## Sc5Sn4 [Pnma]
ML-r2SCAN results
hydrostatic bulk modulus: 72 GPa

## Ca2Mg2Pd [C2/c]
ML-r2SCAN results
interband ε2 (2 eV): 6.8